At the ML-r2SCAN level, hexagonal intermetallic Zr2Rh3Al in P6_3/mmc shows a shear modulus of 69 GPa.
At the ML-r2SCAN level, orthorhombic strontium erbium oxide Sr3Er4O9 in Pbam shows a shear modulus of 63 GPa.
At the ML-r2SCAN level, orthorhombic Ag5B4In in Pcca shows a shear modulus of 42.8 GPa.
According to ML-r2SCAN, triclinic magnesium cadmium lead bromide Mg3Cd3PbBr14 in P1 has a shear modulus of 6.2 GPa.